RuRh₂Pt (112) (space group I4/mmm) | ML-r2SCAN meta-GGA | ΔE_ads(CO) at the r²SCAN level: -2.20 eV
Sr6ZnMo3N4 (space group P4322), (001) surface | an ML model of the study of adsorption in HSE06+D4 (starting from r²SCAN+rVV10's structures) | O* adsorption energy ΔE_ads (hybrid DFT, HSE06+D4): -1.73 eV
BeCuGe₂As₄ (102) (space group I-42m) | ML-r2SCAN meta-GGA | r2SCAN-calculated hydrogen adsorption energy ΔE_H: -0.54 eV
CdSnN₂ (010) (space group Pmc2₁) | ML-RPBE | energy of adsorption of CH₃ (GGA-RPBE): 0.35 eV
ErAgSn (space group P63mc), (10-12) surface | ML-r2SCAN meta-GGA | r2SCAN-calculated chlorine adsorption energy ΔE_Cl: -2.98 eV
ZrSn (010) (space group Pnma) | ML-RPBE | E_ads(H) from RPBE: -0.14 eV
Ti6CN5 (space group C2/m), (40-1) surface | an ML model of the study of adsorption in HSE06 (starting from r²SCAN's structures) | HSE06 ΔE_ads(S): -1.06 eV
GeP2 (space group I4/mmm), (110) surface | ML-RPBE | E_ads(H) from RPBE: 0.06 eV
La₅Sb₄S (010) (space group Immm) | an ML model of the study of adsorption in HSE06 (starting from r²SCAN+rVV10's structures) | HSE06 adsorption energy of CO: -0.59 eV
Zr2Fe3W (space group R-3m), (02-21) surface | ML-RPBE | energy of adsorption of CO (GGA-RPBE): -2.45 eV
Ti₄PdZnGe₁₀ (001) (space group Pmmm) | ML-RPBE | E_ads(H) from RPBE: 0.13 eV
FeCrS₃ (11-20) (space group R3c) | an ML model of the study of adsorption in HSE06 (starting from r²SCAN's structures) | HSE06 ΔE_ads(O): 1.09 eV
Cu₄WO₅ (001) (space group Fddd) | ML-r2SCAN meta-GGA | ΔE_ads(H₂O) at the r²SCAN level: -0.67 eV
V₃B₄ (112) (space group Immm) | ML-RPBE | energy of adsorption of NH₃ (GGA-RPBE): -0.87 eV
V2CTe2 (space group R-3m), (10-14) surface | ML-RPBE | energy of adsorption of HCOO (GGA-RPBE): -0.66 eV
CsAsO₃ (010) (space group Pbcm) | ML-RPBE | energy of adsorption of CO (GGA-RPBE): -0.04 eV
K₂Sb₂TeS₃ (31-1) (space group P1) | an ML model of the study of adsorption in HSE06+D4 (starting from r²SCAN+rVV10's structures) | O* adsorption energy ΔE_ads (hybrid DFT, HSE06+D4): 1.41 eV
NbCo47Ga16 (space group Fmm2), (012) surface | ML-RPBE | E_ads(S) from RPBE: -2.14 eV
Ho₄Ni₁₀In₂₁ (11-2) (space group C2/m) | an ML model of the study of adsorption in HSE06 (starting from r²SCAN's structures) | HSE06 ΔE_ads(N): -0.46 eV
Zr₄BC (103) (space group Imma) | an ML model of the study of adsorption in HSE06+D4 (starting from r²SCAN+rVV10's structures) | energy of adsorption of CO from the D4-corrected HSE06 hybrid functional: -3.88 eV
Ti₄S (20-1) (space group C2/m) | ML-r2SCAN meta-GGA | r2SCAN-calculated hydrogen adsorption energy ΔE_H: -1.35 eV
LaCo₂In₉ (11-21) (space group P6/mmm) | ML-RPBE | energy of adsorption of NH (GGA-RPBE): -0.04 eV
Pb2BeHf2O7 (space group P-421m), (001) surface | ML-RPBE | energy of adsorption of CO (GGA-RPBE): -0.25 eV
SrCu₂Ge₂ (100) (space group P4/nmm) | ML-RPBE | energy of adsorption of CH₃ (GGA-RPBE): 0.79 eV
RuRh2Pt9 (space group P63/mmc), (0001) surface | an ML model of the study of adsorption in HSE06 (starting from r²SCAN's structures) | HSE06 adsorption energy of CH₃: 0.56 eV
YZn₂Si₂ (112) (space group I4/mmm) | ML-RPBE | E_ads(O) from RPBE: -0.91 eV
WNiCu₂ (0001) (space group P-3) | ML-RPBE | energy of adsorption of OH (GGA-RPBE): 0.09 eV
Y4ScCu5 (space group P4/mmm), (101) surface | ML-RPBE | E_ads(N) from RPBE: -1.76 eV
NiMn₂S₄ (311) (space group Fd-3m) | an ML model of the study of adsorption in HSE06+D4 (starting from r²SCAN+rVV10's structures) | energy of adsorption of CO from the D4-corrected HSE06 hybrid functional: -0.93 eV
ZnAl4As4Se (space group R3m), (11-20) surface | ML-r2SCAN meta-GGA | r2SCAN-calculated hydrogen adsorption energy ΔE_H: 0.60 eV
Hf₂MoB₆ (20-21) (space group P6/mmm) | ML-r2SCAN meta-GGA | r2SCAN-calculated hydrogen adsorption energy ΔE_H: -0.89 eV
BaMo₂O₅ (001) (space group Cmce) | an ML model of the study of adsorption in HSE06+D4 (starting from r²SCAN's structures) | energy of adsorption of CO from the D4-corrected HSE06 hybrid functional: -0.84 eV